Estimates, from a fitted model

Each compound, then its ML-estimated ionization potential [electron volts]
SbS [No. 194] 5.26
Cd3AgAsS6 6.34
La1.95Ce0.05S3 5.84
CuHPbS 4.58
CoH4C3OIN3 6.68
Si5S7 6.53
S0.97O0.03 6.38
CaCuSeCl [No. 129] 5.41
CdH4C3OIN3 7.19
CdMg2P2 5.08
F [Fm-3m] 11.71
Ca2NbFeO6 6.69
Cl2Te 6.64
Pb0.9Ba0.1Se 4.94
CeNCl [No. 129] 5.53
W0.99Te0.01S2 5.61
BaCSeNCl 6.65
CCl3GeNNa6 4.38
Si0.8Ga0.2 4.94
RbLi2Sb 3.02
CdIn4S4N6F4 6.58
ZrS0.96Se1.04 6.48
Sr2CeP2O9 7.39
Zn1.64Sn0.36N2 5.48
Zn1.13Sn0.87N2 5.58
K0.75Cs0.25Na2Sb 2.56
Li10ZrAl2S10 5.92
MgSnP2 5.72
Ba3Al2N4 2.00
Cs2LiCoC6N6 6.62
Zn3P1.9As0.1 5.17
CaCuSF [No. 129] 4.96